Estimates for ideal, clean interfaces

Task: estimate the surrogate r²SCAN+rVV10 result for the rock-salt InTe (100)/stannite Cu2CdSnTe4 (101) interface (remark: this method failed a lab check: work of separation).
Answer: work of interfacial separation 0.6 J/m^2

Task: estimate the surrogate r²SCAN+rVV10 result for the cubic TaN (100)/cubic LaPd3 (100) interface.
Answer: work of interfacial separation 2.67 J/m^2

Q: What does surrogate r²SCAN+rVV10 give for the fcc Rh (110)/orthorhombic HfSi (001) interface?
A: The work of interfacial separation is 4.79 J/m^2.

Task: estimate the surrogate r²SCAN+rVV10 result for the cubic SrTl (111)/fcc Pt (111) interface.
Answer: work of interfacial separation 3.02 J/m^2

Q: What does surrogate r²SCAN+rVV10 give for the interface between Mg (0001) and Si3N4 (10−10) (β-silicon nitride structure) (remark: this method failed its lab check)?
A: The work of separation (WoS) is 1.14 J/m^2.

Q: What does surrogate r²SCAN+rVV10 give for the hexagonal WS2 (0001)/hexagonal LaBr3 (10-10) interface?
A: The work of interfacial separation is 0.2 J/m^2.

Task: estimate the surrogate r²SCAN+rVV10 result for the orthorhombic LaOS (110)/tetragonal Cs2HgO2 (110) interface.
Answer: work of interfacial separation 0.69 J/m^2

Q: What does surrogate r²SCAN+rVV10 give for Fm-3m SrS(100) on P42/mnm ZnSb2O6(100)?
A: The work of interfacial separation is 0.72 J/m^2.

Task: estimate the surrogate r²SCAN+rVV10 result for the cubic Ir3Ge7 (110)/spinel MgSc2S4 (110) interface (remark: this method failed a lab check: work of separation).
Answer: work of interfacial separation 1.03 J/m^2

Q: What does surrogate r²SCAN+rVV10 give for P63/mcm Ti5Si3(0001) on Pm-3m Fe4N(100)?
A: The work of interfacial separation is 4.4 J/m^2.

Q: What does surrogate r²SCAN+rVV10 give for the antifluorite Na2Te (110)/monoclinic As2Se3 (010) interface?
A: The work of interfacial separation is 0.3 J/m^2.

Task: estimate the surrogate r²SCAN+rVV10 result for the interface between CuPd (110) and MgAl2O4 (001) (spinel structure) (remark: this method failed a lab check: a work of adhesion's change between two substrates).
Answer: work of separation (WoS) 0.93 J/m^2

Task: estimate the surrogate r²SCAN+rVV10 result for the tetragonal SrGa4 (112)/tetragonal SrS2 (001) interface (remark: this method failed a lab check: work of separation).
Answer: work of interfacial separation 1.77 J/m^2

Q: What does surrogate r²SCAN+rVV10 give for P4/mmm Sr2Nb5O9(001) on F-43m ZnTe(110) (remark: this method failed a lab check: work of separation)?
A: The work of interfacial separation is 0.7 J/m^2.

Q: What does surrogate r²SCAN+rVV10 give for P4/mmm Sr2Nb5O9(001) on I4mm BaSrTi2O6(110) [perovskite (100)] (remark: this method failed a lab check: work of separation)?
A: The work of interfacial separation is 3.35 J/m^2.

Q: What does surrogate r²SCAN+rVV10 give for the half-Heusler VFeSb (110)/monoclinic LaTaO4 (100) interface?
A: The work of interfacial separation is 1.26 J/m^2.